Estimates for ideal, clean interfaces

1. β-silicon nitride-structured Si3N4(10−10) covered by AgMg(110): ML-predicted r2SCAN+rVV10 (remark: this method failed its lab check) work of separation (WoS) 1.7 J/m^2
2. cubic TaN(100)/TiB2(0001): ML-predicted r2SCAN+rVV10 work of interfacial separation 4.47 J/m^2
3. TiIr3(100)/Sr2NI(10-11): ML-predicted r2SCAN+rVV10 (remark: this method failed a lab check: work of separation) work of interfacial separation 1.29 J/m^2
4. P63/mmc PtSn(10-11) on P-3m1 CaCd2As2(10-11): ML-predicted r2SCAN+rVV10 (remark: this method failed a lab check: work of separation) work of interfacial separation 1.47 J/m^2
5. RbDyO2(10-14)/RuAs2(001): ML-predicted r2SCAN+rVV10 work of interfacial separation 0.87 J/m^2
6. LaH2(111)/Th(100): ML-predicted r2SCAN+rVV10 work of interfacial separation 1.59 J/m^2
7. TaBO4(100)/Ag3PO4(110): ML-predicted r2SCAN+rVV10 work of interfacial separation 0.88 J/m^2
8. B-terminated ScB2(11−21) covered by Zn(0001): ML-predicted r2SCAN+rVV10 (remark: this method has passed no lab check, and failed one on pairs that react) work of separation (WoS) 2.52 J/m^2
9. GaP(111)A/BaO2H2(001): ML-predicted r2SCAN+rVV10 work of interfacial separation 1.02 J/m^2
10. Pt3Te4(0001)/TaO2(110): ML-predicted r2SCAN+rVV10 work of interfacial separation 0.63 J/m^2
11. InAs(110)/Lu2Sn2O7(110): ML-predicted r2SCAN+rVV10 work of interfacial separation 0.74 J/m^2
12. Cmcm BaPdS2(010) on Fm-3m TmN(100): ML-predicted r2SCAN+rVV10 work of interfacial separation 0.71 J/m^2
13. Im-3m Nb(111) on Fm-3m CaF2(111): ML-predicted r2SCAN+rVV10 (remark: this method failed a lab check: work of separation) work of interfacial separation 1.01 J/m^2
14. TiSi2(021) (Cmcm)/hexagonal Co(0001): ML-predicted r2SCAN+rVV10 work of interfacial separation 3.68 J/m^2
15. quartz-structured SiO2(0001) covered by Sr(111): ML-predicted r2SCAN+rVV10 (remark: this method failed a lab check: a work of adhesion's change between two substrates) work of separation (WoS) 0.35 J/m^2
16. Fm-3m Pt(100) on P-1 Nb2Se9(010): ML-predicted r2SCAN+rVV10 (remark: this method failed a lab check: work of separation) work of interfacial separation 2.28 J/m^2
17. Ti(10-11)/TaAs2(20-1): ML-predicted r2SCAN+rVV10 work of interfacial separation 4.56 J/m^2
18. Tm2O2S(0001)/Si2N2O(010): ML-predicted r2SCAN+rVV10 work of interfacial separation 2.35 J/m^2
19. P63/mmc Be(10-10) on P42/mnm MgF2(100): ML-predicted r2SCAN+rVV10 (remark: this method failed a lab check: work of separation) work of interfacial separation 0.58 J/m^2
20. P4/mmm FePd(101) on P-3m1 BaMg2Bi2(0001): ML-predicted r2SCAN+rVV10 (remark: this method failed a lab check: work of separation) work of interfacial separation 1.61 J/m^2
21. PrB6(111)/Ni3Ge(111): ML-predicted r2SCAN+rVV10 work of interfacial separation 2.5 J/m^2
22. V(110) on Si2N2O(010) (sinoite structure): ML-predicted r2SCAN+rVV10 (remark: this method failed its lab check) work of separation (WoS) 3.14 J/m^2
23. Sr2NI(0001)/OsP2(010): ML-predicted r2SCAN+rVV10 work of interfacial separation 0.42 J/m^2
24. TiW(100) [bcc (100)]/HfO2(010) (Pbca): ML-predicted r2SCAN+rVV10 (remark: this method failed a lab check: work of separation) work of interfacial separation 2.66 J/m^2
25. Pd3Sn(100)/YCu5(10-10): ML-predicted r2SCAN+rVV10 work of interfacial separation 3.77 J/m^2
26. Rh(111)/Nb2C(100): ML-predicted r2SCAN+rVV10 work of interfacial separation 4.38 J/m^2
27. Li(111)/TiTe2(0001): ML-predicted r2SCAN+rVV10 work of interfacial separation 1.48 J/m^2
28. P63/mmc Ti2AlN(10-10) on P42/mnm MgF2(110): ML-predicted r2SCAN+rVV10 (remark: this method failed a lab check: work of separation) work of interfacial separation 0.87 J/m^2
29. InP(110)/LaCuO2(01-12): ML-predicted r2SCAN+rVV10 work of interfacial separation 0.61 J/m^2
30. Nb(110)/ThOS(001): ML-predicted r2SCAN+rVV10 (remark: this method failed a lab check: work of separation) work of interfacial separation 2.4 J/m^2
31. PdCoO2(01−12) covered by Y(0001): ML-predicted r2SCAN+rVV10 (remark: this method has passed no lab check, and failed one on pairs that react) work of separation (WoS) 3.94 J/m^2
32. RhSi(110) covered by Rh(001): ML-predicted r2SCAN+rVV10 (remark: this method has passed no lab check, and failed one on pairs that react) work of separation (WoS) 4.35 J/m^2